Surrogate-model predictions for possibly hypothetical materials (not first-principles results).

We ran an ML model of the study of a defect (r2SCAN, against HSE06's band edges, with one trapped carrier's self-interaction removed) on Pb on Sn's site in SnGe3O8 [Immm] (remark: further charges may be stable) and found that its defect formation energy (DFE) with E_F at the center of the band gap, under defect-favoring growth conditions is 1.52 eV.